Estimated by a model fitted to DFT

trigonal discandium carbide (0001)/rhombohedral Ti8C5(0001) stack
functional: surrogate r2SCAN+rVV10
ideal work of separation: 3.57 J/m^2

orthorhombic Nb5B6(010)/tetragonal niobium phosphide (101) stack
functional: surrogate r2SCAN+rVV10
ideal work of separation: 4.29 J/m^2

cubic iron(111)/hexagonal niobium diselenide (0001) stack
functional: surrogate r2SCAN+rVV10
ideal work of separation: 1.69 J/m^2

barium(110) on zinc oxide (11−20)
functional: surrogate r2SCAN+rVV10
remark: this method failed a lab check: a work of adhesion's change between two substrates
ideal work of separation: 1.51 J/m^2

cubic Laves phase LuIr2(100)/t-HfO2(100) stack
functional: surrogate r2SCAN+rVV10
remark: this method failed a lab check: work of separation
ideal work of separation: 2.42 J/m^2

barium(110) on Sr-terminated strontium hafnate (101)
functional: surrogate r2SCAN+rVV10
remark: this method failed a lab check: a work of adhesion's change between two substrates
ideal work of separation: 0.87 J/m^2

cubic ScNiBi(100)/tetragonal BaZrN2(001) stack
functional: surrogate r2SCAN+rVV10
ideal work of separation: 1.62 J/m^2

cubic TaIr3(111)/cubic Laves phase MgCu2(111) stack
functional: surrogate r2SCAN+rVV10
ideal work of separation: 4.25 J/m^2